Machine-learning estimates for known or invented materials (not simulated directly):

We ran ML-r2SCAN meta-GGA on amorphous Si46Al44Ti10 oxynitride with 7% N (remark: a learned potential made the glass) and found that its ΔE_form is -2.9 eV atom⁻¹. When non-crystalline Si41Ge32Sb19Se8 is calculated with ML-r²SCAN+D3 (remark: a learned potential made the glass), the ΔE_form is -0.1 eV atom⁻¹. We ran ML-r2SCAN meta-GGA on non-crystalline Ge0.78Al0.12Sr0.1O1.32N0.35 (remark: a learned potential made the glass) and found that its ΔE_form is -2.0 eV atom⁻¹. When amorphous Sb73Y27 oxynitride with 19% N is calculated with ML-r2SCAN meta-GGA (remark: a learned potential made the glass), the ΔE_form is -1.9 eV atom⁻¹. When non-crystalline S63As23Al14 is calculated with ML-r²SCAN+D3 (remark: a learned potential made the glass), the ΔE_form is -0.4 eV atom⁻¹. We ran ML-r2SCAN meta-GGA on non-crystalline SiO2-Sc2O3 (molar ratio 96.4:3.6) (remark: a learned potential made the glass) and found that its ΔE_form is -3.0 eV atom⁻¹. When amorphous Ge25As8S67 is calculated with ML-r²SCAN+D3 (remark: a learned potential made the glass), the ΔE_form is -0.2 eV atom⁻¹. When non-crystalline SiO2-Ta2O5-MgO (molar ratio 71.5:21.2:7.3) is calculated with ML-r2SCAN meta-GGA (remark: a learned potential made the glass), the ΔE_form is -2.9 eV atom⁻¹. When non-crystalline Si0.64La0.21Sr0.15O0.95N0.53 is calculated with ML-r2SCAN meta-GGA (remark: a learned potential made the glass), the ΔE_form is -2.5 eV atom⁻¹. We ran ML-r²SCAN+D3 on non-crystalline Te66Ge26Ga8 (remark: a learned potential made the glass) and found that its ΔE_form is 0.0 eV atom⁻¹. We ran ML-r2SCAN meta-GGA on non-crystalline Al2O3-MgO (molar ratio 50.4:49.6) (remark: a learned potential made the glass) and found that its ΔE_form is -3.0 eV atom⁻¹. We ran ML-r²SCAN+D3 on non-crystalline S54As29Ge17 (remark: a learned potential made the glass) and found that its ΔE_form is -0.1 eV atom⁻¹. When non-crystalline Se70Sb22As8 is calculated with ML-r²SCAN+D3 (remark: a learned potential made the glass), the ΔE_form is -0.1 eV atom⁻¹. We ran ML-r2SCAN meta-GGA on amorphous Si63Al37 oxynitride with 12% N (remark: a learned potential made the glass) and found that its ΔE_form is -2.7 eV atom⁻¹. We ran ML-r2SCAN meta-GGA on non-crystalline SiO2-Sc2O3-MgO (molar ratio 77.7:14.3:8) (remark: a learned potential made the glass) and found that its ΔE_form is -3.1 eV atom⁻¹. We ran ML-r2SCAN meta-GGA on amorphous Si96Y4 oxide (remark: a learned potential made the glass) and found that its ΔE_form is -2.9 eV atom⁻¹. We ran ML-r2SCAN meta-GGA on non-crystalline Si0.65Y0.2Mg0.15O1.01N0.5 (remark: a learned potential made the glass) and found that its ΔE_form is -2.4 eV atom⁻¹. We ran ML-r²SCAN+D3 on non-crystalline Se54P42Si4 (remark: a learned potential made the glass) and found that its ΔE_form is -0.1 eV atom⁻¹. We ran ML-r2SCAN meta-GGA on non-crystalline La2O3-Sc2O3-SiO2 (molar ratio 65.1:18.3:16.5) (remark: a learned potential made the glass) and found that its ΔE_form is -3.5 eV atom⁻¹. We ran ML-r2SCAN meta-GGA on amorphous Si78Sr22 oxide (remark: a learned potential made the glass) and found that its ΔE_form is -3.0 eV atom⁻¹. We ran ML-r2SCAN meta-GGA on non-crystalline Al2O3-Ta2O5-MgO (molar ratio 47.4:28.1:24.6) (remark: a learned potential made the glass) and found that its ΔE_form is -3.0 eV atom⁻¹. When non-crystalline Al2O3-La2O3-GeO2 (molar ratio 44.5:23.5:31.9) is calculated with ML-r2SCAN meta-GGA (remark: a learned potential made the glass), the ΔE_form is -3.1 eV atom⁻¹. We ran ML-r²SCAN+D3 on amorphous Ge33Te42Se25 (remark: a learned potential made the glass) and found that its ΔE_form is 0.0 eV atom⁻¹. We ran ML-r²SCAN+D3 on non-crystalline Te41As31Si28 (remark: a learned potential made the glass) and found that its ΔE_form is 0.0 eV atom⁻¹.